crystal, symmetry, system, method, remark, result
Ca6CS, #5, "neutral vacancy on the C sublattice, in the carbon-rich limit", ML-r2SCAN, -, formation energy 0.6 eV
Li4Cu6W5Se20, #111, -, ML-r2SCAN+rVV10, -, effective mass of electrons 2.4 m_e
V2NiB4As, #164, -, ML-r2SCAN, -, average linear thermal expansivity at T = 300 K 7 ×10⁻⁶ K⁻¹
Mg8Hg3BeS12(10-2) surface, #1, -, an ML model of the study of adsorption in HSE06+D4 (starting from r2SCAN's structures), -, energy change on hydrogen adsorption using the HSE06 hybrid functional with Grimme's D4 dispersion 0.9 eV
La4CeN5, #79, -, "ML-r2SCAN, from the Fermi surface", -, direction-averaged plasma frequency 2.3 eV
HfOsGe(110) surface, #139, -, ML-r2SCAN, -, surface energy γ 1.9 J m⁻²
Zn, #225, dilute-limit Cu incorporation, ML-r2SCAN, -, impurity solution energy relative to its pure element 0.1 eV
Na2SrP2Ru6·8H2O, #15, -, ML-HSE06, -, estimated bandgap energy 1.8 eV
BaCu3, #59, -, ML-r2SCAN, -, E_f 0.0 eV atom⁻¹
Ti2PtB3, R-3m, -, ML-r2SCAN, -, bulk modulus B_0 238 GPa
Cmcm ScGe(111) on Pmn21 Cu2MgSiSe4(010), -, -, ML-r2SCAN+rVV10 with HSE06 band edges, this method failed a lab check, barrier height Φ_Bn 0.9 eV
Ba2MgBiSb, #36, "La at the Ba position, in the growth regime where the defect forms most readily", ML-r2SCAN+rVV10 with HSE06 band edges, further charges may be stable, energy of defect formation with the Fermi level at the gap centre 0.1 eV